However they are worded, all statements below give machine-learned estimates of the named method's results, not calculations or measurements. Some random noise has been added.

The ML-predicted HSE06 number for the defect-pair binding energy of a defect pair in WS2 monolayer with a single niobium atom replacing W next to a single gold adatom (remark: all defects neutral) is 1.1 eV.
The ML-predicted HSE06 prediction for the pairing energy (neutral pair from neutral constituents, positive means attraction) of a defect pair of a Si atom occupying a Se lattice site and a Re atom occupying a Zn lattice site in zinc-blende ZnSe is 3.4 eV.
With ML-predicted HSE06, the binding energy (positive if they attract) (between neutral defects) for Ca on Ge's site next to interstitial Fe in zinc-blende SiGe (F-43m, an ordered alloy) is 2.6 eV.
When the $\mathrm{Ti_{i}}$-$\mathrm{Ti_{i}}$ complex in 2H-MoS$_{2}$ is treated with ML-predicted HSE06, the complex binding energy (positive means attraction) for neutral pair from neutral constituents is about 0.4 eV.
Density functional theory with ML-predicted HSE06 puts the association energy for neutral pair from neutral constituents (positive = bound) for interstitial Cr next to interstitial Zr in ceria (CeO2) (Fm-3m) at 0.6 eV.
With exchange and correlation described by ML-predicted HSE06, the capture energy (drop in energy on adding one neutral interstitial to the neutral cluster) for the complex formed when the cobalt interstitial joins the dopant-decorated vacancy BeV in diamond-cubic germanium is 3.0 eV.
With ML-predicted HSE06, the defect-pair binding energy for the nearest-neighbour configuration of an added zinc atom on top of the layer and sulfur on the Se sublattice in WSe2 monolayer (remark: all defects neutral) is 0.53 eV.
The pair binding energy (neutral defects, positive = bound) for a cobalt–hydrogen defect pair (Co(Ge)–H(Ge)) in Ge, according to ML-predicted HSE06, is 0.81 eV.
Turning to one titanium atom in an interstitial position at the Bi/Ge(100) interface (remark: an idealized interface), the ML-predicted r2SCAN interface segregation energy amounts to -1.0 eV.
The value we adopt for the ML-predicted HSE06 binding energy (positive if they attract) (between neutral defects) of the Ag_B–Mnᵢ complex in zinc-blende BN is about 4.8 eV.
The ML-predicted r2SCAN value of the relaxed separation work for the Al(001)-on-ζ-Fe2N-structured Mo2C(110) interface carrying oxygen impurities at 6.7e14 cm⁻² (remark: not checked against measurements) is 2.6 J m⁻².
As for a nearest-neighbor Be_Ti–Va_Ti pair in anatase (titania), the binding energy Eb (positive if bound) for neutral pair from neutral constituents with ML-predicted HSE06 comes out at 0.0 eV.
For the Mg(0001)-on-V-terminated A15-structured V3Si(001) interface carrying 2.8e14 atoms/cm² of oxygen (remark: not checked against measurements), the separation energy per unit area (after relaxation, impurity kept on the side that minimizes the energy) at the ML-predicted r2SCAN level of theory is 1.51 J m⁻².
Turning to the K/Si(111) heterointerface hosting a substitutional bismuth atom (remark: an idealized interface), the ML-predicted r2SCAN segregation energy (best interface site versus semiconductor bulk, negative values favour pile-up) amounts to about -2.4 eV.
We report the ML-predicted r2SCAN relaxed separation energy per unit area for Au(001)/bixbyite-structured Sc2O3(110) with 8.8e14 nitrogen atoms per square centimetre between film and substrate (remark: not checked against measurements) as about 0.2 J m⁻².
For reference, the ML-predicted HSE06 binding energy (neutral pair from neutral constituents, positive if bound) for the Se_F-Bi_Ca associate in cubic calcium difluoride (CaF2) (Fm-3m) is about 4.76 eV.
The ML-predicted r2SCAN+rVV10 result for the relaxed separation work of Sn(100) on rock salt-structured ZrN(001) with 14.3 atoms/nm² of hydrogen between them (remark: this method has passed no lab check, and failed one on pairs that react) is 1.1 J m⁻².
